Output of a DFT surrogate for possibly hypothetical materials (not simulated directly)

At the ML-r²SCAN+rVV10 with HSE06 band edges level, GeTe(110) (Fm-3m) grown on AgLaOS(102) (P4/nmm) shows a conduction-band offset (film minus the substrate) of -0.73 eV.

According to ML-r²SCAN+rVV10 shifted to the HSE06 gap, Zn3AsP [P21/m] has a n(0) of 3.60.

At the ML-r2SCAN meta-GGA level, Ba2Zn2B6O13 [P-1] shows a Pugh's ratio B/G of 2.31.

According to ML-r²SCAN+rVV10, Ca<sub>9</sub>Sn<sub>2</sub>TeN<sub>3</sub> [P6<sub>3</sub>/mmc] has a universal anisotropy index A^U of 0.42.

At the ML-r2SCAN meta-GGA level, ZnSiO<sub>3</sub> [P2<sub>1</sub>/c] shows an estimated lowest direct bandgap of 4.19 eV.

According to ML-r2SCAN meta-GGA, K<sub>2</sub>BaW<sub>2</sub>O<sub>8</sub> [P-1] has a net magnetic moment μ of 0.000 μ_B/atom.

According to ML-r2SCAN meta-GGA, Sr2AlSi [P21/m] has an average interband ε₂ between 800 and 2500 nm of 9.9.

According to ML-r²SCAN+rVV10, Mg<sub>3</sub>SnP<sub>2</sub>Se<sub>2</sub> [Pmmm] has an estimated lowest direct bandgap of 1.04 eV.

At the ML-r2SCAN meta-GGA level, CaAu<sub>3</sub>Sn<sub>2</sub> [C2/m] shows a R<sub>min</sub> at the reflectivity dip of 58.2 %.

According to ML-r2SCAN meta-GGA, Co<sub>3</sub>Si [P4<sub>2</sub>/n] has a lowest energy among non-FM spin configurations, referenced to FM of 57 meV per magnetic atom.

According to ML-r²SCAN+rVV10 shifted to the HSE06 gap, SiSnTe<sub>8</sub>As<sub>6</sub> [Pnma] has a long-wavelength refractive-index anisotropy of 0.63.

At the ML-r2SCAN meta-GGA level, U<sub>12</sub>V<sub>3</sub>C<sub>2</sub>O<sub>17</sub> [C2/m] shows a reflectivity for light of wavelength 450 nm of 30.4 %.

At the ML-r²SCAN+rVV10 level, I4/mmm Sr2ZnN2(001) on P63/mmc WSe2(0001) shows an interface dipole (ID) of -2.21 eV.

According to ML-r2SCAN meta-GGA, Zn5Cl2O12 [R3] has a volume of 11.2 Å3/atom.

At the ML-r2SCAN meta-GGA level, Mg<sub>6</sub>In<sub>2</sub>Ag<sub>9</sub>Pt<sub>2</sub>Au<sub>5</sub> [Pmm2] shows an energy of the lowest plasmon mode of 9.6 eV.

At the ML-r2SCAN meta-GGA level, ScGePO<sub>6</sub> [P4<sub>2</sub>nm] shows a constant-volume specific heat (Cv, 298 K) of 0.606 J/(g K).